crystal & symmetry & functional & ionization potential [eV] \\
\hline
Sn$_{6}$Zn$_{7}$Cs$_{4}$Sb$_{10}$(11$\bar{2}$0) surface & R3m & ML-r2SCAN & 3.8 \\